* In0.66Ga0.23Zn0.08Zr0.03O1.475 glass: ML-r2SCAN+rVV10 (remark: a learned potential made the glass) formation energy -1.88 eV atom⁻¹
* Ca8Ga2Al (space group Immm), neutral Al vacancy, Al-rich: ML-r²SCAN defect formation enthalpy ΔHf 1.72 eV